# Machine-learning estimates for materials that may not exist (not first-principles results)

Within ML-r2SCAN+rVV10, AlInO13Si5 (space group C2/c) is found to have an estimated smallest valence-to-conduction band separation at the same k-point of 4.72 eV.

Within ML-HSE06 hybrid DFT, Gd4O7Pd (space group P-1) is found to have an estimated smallest valence-to-conduction band separation at the same k-point of 2.74 eV.

Ba2AsI (space group R-3m) was studied in ML-r2SCAN meta-GGA, where its estimated smallest valence-to-conduction band separation at the same k-point equals 1.51 eV.

Within ML-HSE06 hybrid DFT, Na(AsH3)CAs (space group Pbcm) is found to have an estimated smallest valence-to-conduction band separation at the same k-point of 2.62 eV.

Within ML-r2SCAN+rVV10, FeTeS (space group Pmn21) is found to have an estimated smallest valence-to-conduction band separation at the same k-point of 0.96 eV.

Ga2GeTe (space group Pnma) was studied in ML-HSE06+D3, where its estimated smallest valence-to-conduction band separation at the same k-point equals 0.93 eV.

Within ML-r2SCAN meta-GGA, AgLaO5Sb2 (space group Pc) is found to have an estimated smallest valence-to-conduction band separation at the same k-point of 1.99 eV.

Within ML-HSE06 hybrid DFT, As2MgSrZn (space group P3m1) is found to have an estimated smallest valence-to-conduction band separation at the same k-point of 1.47 eV.

BiO4Pa (space group P63mc) was studied in ML-r2SCAN meta-GGA, where its estimated smallest valence-to-conduction band separation at the same k-point equals 3.04 eV.

La2Mg2Nd4NiO4S8 (space group P-1) was studied in ML-r2SCAN meta-GGA (remark: 4f levels left out), where its estimated smallest valence-to-conduction band separation at the same k-point equals 1.42 eV.

In2MgO6Si (space group P21/c) was studied in ML-HSE06 hybrid DFT, where its estimated smallest valence-to-conduction band separation at the same k-point equals 3.99 eV.

MoNa2O8P2 (space group P21/c) was studied in ML-r2SCAN+U, where its estimated smallest valence-to-conduction band separation at the same k-point equals 2.10 eV.

Br2ClGa3 (space group I4/mmm) was studied in ML-HSE06 hybrid DFT, where its estimated smallest valence-to-conduction band separation at the same k-point equals 1.87 eV.

Ca2GeAs4 (space group P21/c) was studied in ML-HSE06 hybrid DFT, where its estimated smallest valence-to-conduction band separation at the same k-point equals 1.11 eV.

Within ML-optB88-vdW, Sr2Si (space group Pnma) is found to have an estimated smallest valence-to-conduction band separation at the same k-point of 0.43 eV.

Within ML-HSE06 hybrid DFT, NdYLuH3O3 (space group P-4) (remark: 4f levels left out) is found to have an estimated smallest valence-to-conduction band separation at the same k-point of 4.61 eV.